A fitted model's guesses for possibly hypothetical materials (not first-principles results):

largely disordered CrZr/a-Al2O3 interface
functional: ML-r²SCAN
remark: a learned potential made the glass; this method failed a lab check
effective work function: 3.5 eV

Fr2CuF4 (francium copper fluoride) (P4/n)
functional: ML-r2SCAN+U
formation energy: -2.5 eV per atom

Pa2Br8H (C2/m)
functional: ML-HSE06
predicted band gap: 1.6 eV

Cr3Co5Al2Ge5 (chromium cobalt aluminum germanide) (Pmm2)
functional: ML-r²SCAN
shear modulus: 88 GPa

4H-SiC channel with an a-Al0.9P0.1O1.6 dielectric
functional: ML-r2SCAN with hybrid band edges
remark: a learned potential made the glass; this method failed a lab check
electron barrier: 1.3 eV

In0.0625Ga0.9375N/GaN on In0.125Ga0.875N(0001)
functional: ML-HSE06 + spin-orbit coupling
remark: this method failed a lab check
hole barrier from the first layer into the second: 0.0 eV

amorphous Sr0.58Si0.42O1.42
functional: ML-r2SCAN+rVV10
remark: a learned potential made the glass
formation energy: -3.2 eV/atom

Mn5Mo2O12 (P1)
functional: ML-r2SCAN+U
remark: without LO-TO splitting
highest zone-center phonon: 789 cm⁻¹

NiAl(111) [Pm-3m]/MgSiN2(010) [Pna2_1] interface
functional: ML-r2SCAN+rVV10
remark: this method failed a lab check
work of separation: 2.2 J/m²

BaAg3Ge2 (barium silver germanide) (P6/mmm), (11-21) face
functional: ML-r²SCAN
surface energy: 0.6 J/m²

Sc19Ta15GeC33 (R-3m)
functional: ML-r²SCAN
bulk modulus: 228 GPa

NiIr2Cu (P4/nmm)
functional: ML-r²SCAN
formation energy: 0.0 eV per atom

amorphous Si0.75Ta0.2Sc0.05O2.075
functional: an ML model of a learned potential
density: 3.2 g/cm³

amorphous Zn0.41Ge0.28Hf0.2In0.11O1.535
functional: ML-r²SCAN
remark: a learned potential made the glass
static dielectric constant: 13

amorphous Si95Mn5 oxynitride with 94% N
functional: ML-r2SCAN+rVV10
remark: a learned potential made the glass
formation energy: -1.1 eV/atom

Ho3Zr2Mn2Fe8 intermetallic (Cmcm)
functional: ML-r²SCAN
plasma frequency: 2.1 eV

Sr2YSnN3 (strontium yttrium tin nitride) (P2_1/m)
functional: ML-HSE06
electronic permittivity: 6.8

O-terminated diamond(100)/PdZn interface
functional: ML-r²SCAN
interface energy: -1.2 J/m²

Pr2ZnIn6 intermetallic (P6/mmm)
functional: ML-r²SCAN
formation energy: -0.4 eV per atom

Ga36AsN35 (P3m1)
functional: ML-r²SCAN
formation energy: -0.6 eV per atom

In0.375Al0.25Ga0.375As0.375Sb0.625/ZnTe0.625Se0.375, (001) orientation, at the in-plane lattice constant of GaSb
functional: ML-HSE06 + spin-orbit coupling
remark: this method failed a lab check
electron barrier from the first layer into the second: 0.4 eV

ordered Hg0.8Zn0.2S (I-4), (103) face
functional: ML-r²SCAN
ionization energy: 5.8 eV

NiO(100) [Fm-3m] with a MgF2(100) [P4_2/mnm] overlayer
functional: ML-r2SCAN+rVV10 with HSE06 band edges
valence offset (film less substrate): -5.0 eV

Ga3ZrO6 (gallium zirconium oxide) (R-3m), (0001) face
functional: ML-r²SCAN
work function: 4.7 eV